* a-Ta₃₆Se₆₄: ML-r²SCAN+rVV10 (remark: a learned potential made the glass) mass density 8.01 g/cc
* MgGe₂I₆ (P2₁/c): ML-r²SCAN+rVV10 CBM effective mass 0.64 m_e